Approximate values: calculated results with some random noise added.

The approximate HSE06 data give the migration energy along [1 0 0] for diffusion of interstitial Pt in ordered Hf0.5Zr0.5O2 (Pc, ordered ferroelectric, 2+ charge state) as 2.40 eV.
Using approximate HSE06, we find that the migration energy barrier Em parallel to the (0 0 1) plane for diffusion of interstitial Cr in La2O3 (P-3m1, hexagonal, 3+ charge state, unpaired electrons: 3) (remark: The lowest form's or the saddle's largest moves, in the smaller cell and then in HSE06, add up to over 0.8 Å, so HSE06's value is less sure) is about 1.69 eV.
Question: For diffusion of interstitial Hf in AlN (P63mc, wurtzite, 2+ charge state), what is the migration energy barrier Em parallel to the (0 0 1) plane in approximate r²SCAN? Answer: about 1.96 eV.
The table lists the approximate r²SCAN migration energy along [0 0 1] for B migration by the interstitial mechanism in ZrSiO4 (I41/amd, zircon-type, charge +3) as 0.86 eV.
The approximate r²SCAN result for the 3D migration barrier of Ga migration by the interstitial mechanism in ZnS (F-43m, zinc-blende, charge +1) is 0.9 eV.
We consider Hf migration by the interstitial mechanism in YOF (R-3m, rhombohedral, charge +4) (remark: r2SCAN's barrier changed by +0.34 eV from the smaller supercell to the larger, so it may not be converged in the cell's size; In r2SCAN the search met a form with two or more host atoms on other elements' sites, 3.1 eV under the path's top; The lowest form's or the saddle's largest moves, in the smaller cell and then in HSE06, add up to over 0.8 Å, so HSE06's value is less sure), for which the approximate r²SCAN migration energy barrier Em parallel to the (0 0 1) plane is about 3.9 eV.
